Approximate values from a learned model for possibly hypothetical materials (not first-principles results):

With ML-r²SCAN+rVV10, we obtain for HfZr2S6(0001) surface [P-3m1, No. 164] an IP of 6.7 eV.

With ML-r²SCAN+rVV10, we obtain for Rb3Cu2SeI7 [C2/m, No. 12] a mh of 1.5 m_e.

Calculations on Ti2Mg [Cmmm, No. 65] with ML-DFT (r2SCAN) yield an estimated band gap of 0.0 eV.

Calculations on bilayer Mo(OH)2 with ML-r²SCAN+rVV10 (remark: this method failed a lab check) yield an interlayer separation energy of 0.71 J/m².